{"compound": "PrAsO3 (11-20)", "space_group": "R3m, #160", "method": "ML-r2SCAN", "surface energy γ [J/m^2]": 0.62}
{"compound": "Bi4Ca2Li3Na7Cl26", "space_group": "P21/c, #14", "method": "ML-r2SCAN+rVV10", "enthalpy of formation [eV per atom]": -1.86}
{"compound": "Hf4PN3", "space_group": "P63/mmc, #194", "method": "ML-r2SCAN", "enthalpy of formation [eV per atom]": -1.74}
{"compound": "Na4LiN3", "space_group": "P63/mmc, #194", "system": "N vacancy (V(N)) diffusion, path: the easiest", "method": "ML-r2SCAN on a learned potential's paths", "migration energy barrier [eV]": 1.32}
{"compound": "Cu5Li3Si12", "space_group": "P3m1, #156", "method": "ML-r2SCAN", "shear modulus [GPa]": 54}
{"compound": "LuSI", "space_group": "Pmmn", "method": "ML-HSE06", "predicted bandgap energy [eV]": 3.44}
{"compound": "ferroelectric orthorhombic zirconia(100) with a zirconium silicon sulfide (001) overlayer", "method": "ML-r2SCAN+rVV10", "remark": "this method failed a lab check", "interface separation energy [J/m^2]": 0.72}
{"compound": "Zr6P5As2 (11-23)", "space_group": "R-3m, #166", "method": "ML-r2SCAN", "WF [eV]": 4.21}